Estimated by a model fitted to DFT

compound & system & functional & binding energy (positive if they attract) (Fermi level at mid-gap) [eV] \\
\hline
ferroelectric orthorhombic HfO2 & (Sc_Hf + Si_Hf) complex & surrogate hybrid DFT (HSE06) & 0.19 \\